Estimated by a model fitted to DFT

estimated HSE06 run on silicon, F_Si-Pt_Si pair finished: defect-pair binding energy for F_Si(+1) + Pt_Si(0) → F_Si–Pt_Si(+1) = 1.96 eV
surrogate HSE06 run on monoclinic HfO2, Ba_Hf-Hf_i complex finished: binding energy in the neutral charge state = 7.76 eV
surrogate HSE06 run on m-ZrO2, Sc on Zr's site next to a vacancy of Zr finished: charge-conserving binding energy for Sc_Zr(-1) + v_Zr(-1) → Sc_Zr–v_Zr(-2) = 0.04 eV
surrogate HSE run on 4H-SiC (P63mc), interstitial Be next to interstitial vanadium (V, which isn't a vacancy) finished: E_b (positive means attraction) for (Be_i–vanadium_i)^× from Be_i^× + vanadium_i^× = 1.33 eV
ML-HSE06 run on α-Al2O3, 1NN complex of the Nb-on-Al substitution with substitutional Ni on the Al site (remark: shallow levels aren't counted) finished: +3/+2 level relative to the VBM = 0.21 eV
ML-predicted r2SCAN run on ZnTe (F-43m), interstitial molybdenum diffusion, zinc-blende, charge +2 finished: kinetic barrier to long-range diffusion = 1.03 eV
ML-predicted r2SCAN run on InGaAs2, Nb_int, q = +3, ordered zinc-blende finished: long-range migration barrier = 1.24 eV
ML-predicted HSE06 run on CaF2 (Fm-3m), Au interstitial [-1], fluorite-type finished: hopping barrier for long-range diffusion = 1.06 eV